ML estimates for known or invented materials (not calculations).

When CdBr2(0001) [4H polytype] covered by CdTe(111)B is calculated with ML-r2SCAN+rVV10 with HSE06 band edges, the valence-band edge of CdTe above that of CdBr2 is 3.07 eV.
We ran ML-r2SCAN meta-GGA on non-crystalline 69.3SiO2·26.8Al2O3·3.9Y2O3 (remark: a learned potential made the glass) and found that its energy of formation per atom is -3.04 eV atom⁻¹.
We ran ML-r2SCAN meta-GGA on orthorhombic Sc6PtIn5 (Cmmm) and found that its ΔEf is -0.65 eV atom⁻¹.
When LiLa3Zn9Ge9 (C2/m) is calculated with ML-r2SCAN meta-GGA, the K0 is 72 GPa.
We ran an ML model of a dielectric-dependent hybrid + SOC on the SrHfO3/BaxPb1−xTiO3 (x = 0.5) interface, strained to BaSn0.5Ge0.5O3 (001) (remark: this method failed a lab check) and found that its valence-band edge of SrHfO3 above that of Ba0.5Pb0.5TiO3 is -1.28 eV.
We ran ML-r2SCAN+rVV10 with HSE06 band edges on an Ag(111) contact on CaTiO3(010) (remark: this method failed a lab check) and found that its Schottky barrier to the conduction band is 0.39 eV.
We ran ML-r2SCAN meta-GGA on tetragonal Sr10Ni2Pd4N3 (I4/mmm) and found that its K0 is 47.7 GPa.
We ran ML-r2SCAN+rVV10 on monolayer MoSSe (S side down) on Cu3Au(111) and found that its work of adhesion W_adh for rigid separation is 0.85 J/m^2.